Estimates, from a fitted model

Columns: ML-estimated Debye temperature θ_D [kelvin]; ML-estimated shear modulus [GPa]; ML-estimated mean atomic volume [Å³]; ML-estimated room-temperature thermal conductivity [W/(m K)]; ML-estimated fusion temperature [K]
EuTl2PtS4 = 165, 17.3, 24, 1.06, 1162
zirconium iron antimonide Zr5FeSb2 = 303, 62, 21, 6.9, 1999
SrMn3 (P4/mmm) = 260, 28.3, 21, 3.55, 1267
intermetallic In7LuRh2 = 221, 39.6, 21, 24.9, 1217
strontium gallium arsenide SrGaAs = 264, 30.6, 26, 2.27, 1364
strontium aluminum arsenide SrAlAs (Pnma) = 306, 33.7, 26, 2.79, 1579
Nb2NO = 470, 139, 11.6, 28.9, 2214
Ba2CuTe0.16Mo0.84O6 = 356, 53, 13.4, 1.88, 1748
RbTlHfTe3 (Pnma) = 128, 12.3, 35, 0.476, 1167
Ge1.8Pd0.2AlC = 480, 70, 15.5, 9.5, 1350
CsCu2S2 = 212, 17.0, 22, 2.38, 1112
Al2Si4O = 544, 60, 16.9, 7.3, 1252
gold palladium telluride Au0.1Pd0.9Te2 = 207, 25.8, 24, 15.4, 989
Zr3Re2Si2Pd6 = 266, 72, 15.7, 4.23, 1817
cesium nickel telluride CsNi2Te2 = 138, 12.2, 27, 4.84, 1162
Si0.11Ge0.89 = 378, 53, 22, 13.1, 1026